Ba2CaZn [P4/mmm, #123] | ML-r²SCAN | absorption cross section per particle volume (C_abs/V) for a small sphere immersed in water, 400 to 700 nm: 48.2 μm²/μm³
BaSiZn4 [C2/m, #12] | ML-r²SCAN | absorption cross section per particle volume (C_abs/V) for a small sphere immersed in water, 400 to 700 nm: 12.1 μm²/μm³
Ba2MgIr [R3m, #160] | ML-r²SCAN+rVV10 | absorption cross section per particle volume (C_abs/V) for a small sphere immersed in water, 400 to 700 nm: 23.8 μm²/μm³
Pd2PtIn3 [R-3m, #166] | ML-r²SCAN | absorption cross section per particle volume (C_abs/V) for a small sphere immersed in water, 400 to 700 nm: 26.8 μm²/μm³
Nb26BiPt15Rh26 [Cm, #8] | ML-r²SCAN | absorption cross section per particle volume (C_abs/V) for a small sphere immersed in water, 400 to 700 nm: 8.81 μm²/μm³
BaIr12B6 [R-3m] | ML-r²SCAN | absorption cross section per particle volume (C_abs/V) for a small sphere immersed in water, 400 to 700 nm: 11.7 μm²/μm³
BiIrS2 [I4mm, #107] | ML-r²SCAN | absorption cross section per particle volume (C_abs/V) for a small sphere immersed in water, 400 to 700 nm: 10.9 μm²/μm³
RbAu4In2 [I4/mcm] | ML-r²SCAN | absorption cross section per particle volume (C_abs/V) for a small sphere immersed in water, 400 to 700 nm: 20.6 μm²/μm³